Machine-learning estimates, not calculations

crystal	theory	W_sep [J/m²]
MgPd(100) [Pm-3m] on top of FeAl3Si2(100) [Pbcn]	ML-estimated r2SCAN+rVV10	3.5
Cu(100) [Fm-3m] on top of ScGe(001) [Cmcm]	ML-estimated r2SCAN+rVV10	2.47